According to ML-r²SCAN, tetragonal Al₅Fe(112) surface [I4/mcm, tetragonal] has a work function Φ of 4.19 eV.